Machine-learning estimates, not calculations

ML-HSE06 gives a nearest-neighbor pair of C substituting for As and Ba replacing an Al atom in cubic AlAs a fixed-charge binding energy (q = 0) of 0.91 eV. ML-estimated HSE06 predicts that the nearest-neighbour configuration of Lu on the Hf sublattice and a vacancy left by a missing Hf atom in monoclinic HfO2 in P21/c has a defect-pair binding energy for Lu_Hf(-1) + v_Hf(-4) → Lu_Hf–v_Hf(-5) of -0.67 eV. ML-HSE06 gives the nearest-neighbour configuration of an interstitial Be atom and the O_i defect in monoclinic ZrO2 in P21/c a binding energy of the neutral pair of 5.07 eV. ML-predicted HSE06 predicts that a complex of bismuth substituting for carbon and a carbon interstitial in 4H-SiC has a binding energy (positive if they attract) (Bi_C(+1) + C_i(0) → Bi_C–C_i(+1)) of 0.67 eV. ML-estimated HSE06 gives Se on the O site next to Si at an O site in theta-Al2O3 in C2/m a binding energy evaluated at the valence band's top of -1.3 eV. surrogate HSE06 predicts that the Li interstitial and Se occupying one Te site on neighbouring sites in zinc-blende CdTe in F-43m has a E_B (neutral) of 0.04 eV. ML-predicted HSE06 gives a complex of a K interstitial and an O interstitial in alpha-quartz SiO2 a binding energy at E_F = the valence band's top of -0.76 eV. ML-estimated HSE06 gives an extra Mn atom between lattice sites as a nearest neighbour of Mg on the In sublattice in zinc-blende InP a binding energy of the complex formed via Mg_In(-1) + Mn_i(+1) → Mg_In–Mn_i(0) of 0.61 eV.